Estimates for ideal, clean interfaces

We ran ML-r²SCAN+rVV10 on the P63/mmc Hf(10-11)/Cmcm TaB(010) interface and found that its work of separation (WoS) is 5.14 J/m².